All values below are estimates from a machine-learned model of what the named method would give, not calculations or measurements. Some random noise has been added.

Note that the estimated r2SCAN relaxed work of separation (cost per unit area of detaching the film, with the impurity on the more favourable face) for the Ir(111)/ilmenite-type ZnTiO3(0001) interface with 7.9e14 atoms/cm² of H (remark: not checked against measurements) is about 0.3 J/m2.
The entry for the Sn/Si(111) interface with substitutional C (remark: an idealized interface) records the estimated r2SCAN best-site segregation energy as about -0.27 eV.
For the 1NN complex of a vacancy on the S sublattice with the B_Zn substitutional defect in ZnS, the estimated HSE06 pairing energy (isolated neutral defects minus neutral pair, positive if bound) is 0.8 eV.
Our estimated HSE06 estimate of the defect-pair binding energy for a complex of the Ga_Si substitutional defect and a vacant Si site at nearest-neighbour separation in β-Si3N4 (remark: all defects neutral) is 0.7 eV.
The estimated r2SCAN+rVV10 prediction for the film-substrate work of separation (including relaxation, with the impurity remaining on the surface where it is more stable) of Cu(111) on Ta-ended ε-Fe2N-type Ta2N(0001) with F at 0.62 monolayer coverage where the two meet (remark: this method has passed no lab check, and failed one on pairs that react) is 0.4 J/m².
Next is an overlayer of Cu(111) on lithium niobate-type LiNbO3(11-20) with O at a coverage of 0.20 ML at the buried interface (remark: not checked against measurements), where estimated r2SCAN puts the relaxed work of separation (impurity left on the energetically preferred surface) at 1.45 J/m2.
At the estimated HSE06 level, the pair dissociation energy (energy needed to split the neutral pair into isolated neutral defects) for one Fe atom in an interstitial position next to the vanadium interstitial in MgO (Fm-3m) is 4.2 eV.
Note on the C-on-In substitution adjacent to substitutional Ni on the In site in InGaAs2: neutral complex binding energy with estimated HSE06 is about 0.3 eV.
For a system consisting of In substituting for Si located at the Si(001)/TiNi2Ga boundary (remark: an idealized interface), the estimated r2SCAN dopant segregation energy is -1.12 eV.
The table lists the estimated HSE06 interstitial detachment energy (cost of moving the added interstitial far from the cluster, all species neutral) for the vacancy-centred C4V cluster in silicon with the W_i defect attached as 2.4 eV.
